CsICl₂ (101̄1) on top of cubic ZnS (110) by ML-r²SCAN+rVV10 with HSE06 band edges => valence band discontinuity ΔEv (positive if higher in CsICl₂) -0.36 eV
Li3MgTi6Cr2Te3O22 (space group P1) by ML-r²SCAN+U => K0 77 GPa
triclinic Ge₄SeS₃ (space group P1̄, #2), La replacing Ge (La_{Ge}), growth conditions giving the lowest defect formation energy by ML-r²SCAN+rVV10 with HSE06 band edges (remark: further charges may be stable) => ΔHf (EF = E_VBM + Eg/2) 1.25 eV
GaYN2 (space group P-4m2), (100) surface by ML-r²SCAN => surface formation energy 1.17 J/m2
amorphous Hf52Al28Zr16Y4 oxynitride with 46% N by ML-r²SCAN (remark: a learned potential made the glass) => static relative permittivity εr 21.0
trigonal BaTi₃Nb₂Se₃S₈ (space group P3̄m1, #164) by ML-r²SCAN+rVV10 => rigidity modulus 22.9 GPa
monoclinic BaRbSSe₃ (space group C2/m, #12) by ML-r²SCAN+rVV10 => mh 1.45 m_0
FePd4Ni4 (space group I4/mmm), (110) surface by ML-RPBE => OH adsorption energy (RPBE) 0.09 eV
cubic (NH₄)₂KGaF₆ (space group Fm3̄m, #225) by ML-r²SCAN => mh 11.3 m_0
tetragonal Ba₄Zn₄Ge₁₉ (space group P4₃2₁2, #96), V_{Ba} migration, ion charge: 2, path: the easiest by ML-r²SCAN on a learned potential's paths => migration energy ΔEm 1.46 eV
orthorhombic SrMg₁₄CoO₁₆ (space group Pmmm, #47) by ML-r²SCAN+U+rVV10 => electron effective mass 19.6 m_0
tetragonal SrPd₂P₄ (space group I4/mmm, #139) by ML-r²SCAN => plasma energy ħω_p 3.39 eV